ML estimates.

Within ML-DFT-HSE06, KSr7Ti6Ir2O24 [P1] is found to have an estimated band gap of 0.8 eV.
ordered Hf₀.₇₅Zr₀.₂₅P [P3m1] was studied in ML-DFT-r2SCAN, where its plasma frequency equals 3.2 eV.
a (001)-oriented AgCu₂TaS₄ surface [P4̄2m] (from the bulk band edges) was studied in ML-DFT-HSE06, where its ionization potential equals 4.8 eV.
a (202̄5)-oriented DyGa₃ surface [R3̄m] was studied in ML-DFT-r2SCAN, where its work function equals 4.0 eV.
CuGaHfSe₃ [Cmcm] was studied in ML-DFT-r2SCAN (remark: without LO-TO splitting), where its highest zone-center phonon frequency equals 223 cm⁻¹.
Within ML-r2SCAN+rVV10, Sn (100)/WO₃ (001) (remark: this method failed a lab check) is found to have a work of separation of 0.6 J/m².
Within ML-DFT-HSE06, B₂O₃ [Cc] is found to have an electronic permittivity of 2.8.
a (213̄0)-oriented SrCu₂V₂O₈ surface [R3̄] (from the bulk band edges) was studied in ML-r2SCAN+U, where its ionization potential equals 7.2 eV.
tungsten-nickel-aluminum metallic glass (46 at.% W, 41 at.% Ni and 13 at.% Al) was studied in ML-DFT-r2SCAN (remark: a learned potential made the glass; the modulus is about 15% above a fully relaxed glass's), where its Young's modulus equals 182 GPa.
Within ML-HSE06 on a learned potential's paths, In vacancy diffusion in ordered In₀.₇₅Al₀.₂₅As [P4̄3m] (ion charge: 3, path: the easiest) is found to have a migration barrier of 1.6 eV.
Within ML-r2SCAN+rVV10, DyInAu₄I₆Cl₂ [P2₁/m] (temperature: 300) is found to have a mean lattice thermal conductivity with one isotope of each element at 300 K by the Boltzmann equation in r2SCAN of 0.24 W/(m K).
Within ML-r2SCAN+rVV10 with HSE06 band edges, substitutional Mg on the La site (Mg_La) in KLaS₂ [R3̄m] (Δμ at the growth limit of lowest defect ΔHf) (remark: further charges may be stable) is found to have a formation energy with Fermi level in mid gap of 0.7 eV.
Substitutional Se on the O site (Se_O) in Ac₂Hf₂O₇ [Fd3̄m] (Δμ at the growth limit of lowest defect ΔHf) was studied in ML-r2SCAN with HSE06 band edges (remark: further charges may be stable), where its formation energy with Fermi level in mid gap equals 2.4 eV.
Within ML-r2SCAN+rVV10, RbGdBr₄ [P1̄] is found to have a hole mass of 4 m_e.
Within an ML model of an optimally tuned hybrid with spin-orbit coupling, MnCd₂Sb₂ [P4₂/nmc] is found to have an estimated band gap of 0.6 eV.
ML α-In₂Se₃ (tetrahedral In down) supported on VSe₂ was studied in ML-r2SCAN+rVV10 with HSE06 band edges (remark: this method failed a lab check), where its electron barrier equals 1.1 eV.
Within ML-r2SCAN+rVV10 with HSE06 band edges, the SrTe (100)/CuInS₂ (103) interface is found to have a valence offset (film less substrate) of -0.1 eV.
a (010)-oriented GaOBr surface [Cmcm] was studied in ML-DFT-r2SCAN, where its surface energy equals 0.0 J/m².
Mg in Cu at 850 K was studied in ML-DFT-r2SCAN, where its free energy of segregation to grain boundaries equals -0.4 eV.
Within ML-DFT-r2SCAN, MgY₂O₃ [I4/mmm] is found to have a formation energy of -3.0 eV per atom.
A Se-on-Cd antisite (Se_Cd) in Cd₂OSe [I4̄2d] (Δμ at the growth limit of lowest defect ΔHf) was studied in ML-r2SCAN with HSE06 band edges (remark: further charges may be stable), where its formation energy with Fermi level in mid gap equals 1.7 eV.
Within ML-DFT-r2SCAN, Sm₄Y₃InO₁₂ [P1̄] (temperature: 300 K) is found to have an isotopically pure lattice thermal conductivity of 3 W/(m K).
ML SnS₂ supported on Al (111) was studied in ML-r2SCAN+rVV10 with HSE06 band edges (remark: this method failed a lab check), where its electron barrier equals 0.9 eV.
Sc2Ru2AuSi [P4mm] was studied in ML-DFT-r2SCAN, where its bulk modulus equals 151 GPa.
Si (001) with a Pt₂Ga₃ overlayer was studied in ML-r2SCAN with HSE06 band edges (remark: this method failed a lab check), where its electron barrier equals 0.7 eV.
Within ML-r2SCAN+rVV10, RuGe (100) covered by ZrC (100) (remark: this method failed a lab check) is found to have a work of separation of 2.8 J/m².
Within ML-DFT-r2SCAN, ZnO (0001̄) with a Nb₃Ge overlayer is found to have an interface energy of -1.5 J/m².
LaCIn [P6̄2m] was studied in ML-DFT-r2SCAN, where its plasma frequency equals 2.0 eV.
Within ML-DFT-PBEsol, Ti6AgIn5 [Cmmm] is found to have an estimated band gap of 0.0 eV.
Within ML-r2SCAN, quasi-harmonic to first order, Sr₃Y₁₁ [Immm] is found to have a mean linear thermal expansion at 300 K by r2SCAN of 12 10⁻⁶/K.
Cu (110) covered by AlF₃ (011̄2), coincidence cell 2 was studied in ML-r2SCAN+rVV10 (remark: this method failed a lab check), where its work of separation equals 0.6 J/m².
Within ML-DFT-r2SCAN, SrAgY [Imm2] is found to have a bulk modulus of 34 GPa.